Surrogate-model predictions

Formula & Method & Remark & Work of separation [J/m²] \\
\hline
Pnnm PtGe2(110) on P-3m1 PtS2(0001) & ML-r2SCAN+rVV10 & this method failed a lab check: work of separation & 0.43 \\
hexagonal BaAg5(11-21) on tetragonal NbP(001) & ML-r2SCAN+rVV10 & - & 2.46 \\
rutile IrO2(110) on cubic NbN(100) & ML-r2SCAN+rVV10 & - & 3.66 \\
B2 VTc(110) on rhombohedral B6P(10-11) & ML-r2SCAN+rVV10 & this method failed a lab check: work of separation & 5.16 \\